Q: What does ML-r2SCAN+rVV10 with HSE06 band edges give for BaTe(100) deposited on AuBr(001), coincidence cell 2?
A: The ΔEv (film relative to the substrate) is 1.16 eV.